Surrogate-model predictions

Within ML-predicted r2SCAN+rVV10, tetragonal TaO2 (100)/orthorhombic ScGe (010) is found to have a work of separation of 1.48 J/m². hexagonal Dy (10-11)/orthorhombic Ni2Ge (100) was studied in ML-predicted r2SCAN+rVV10, where its work of separation equals 3.26 J/m².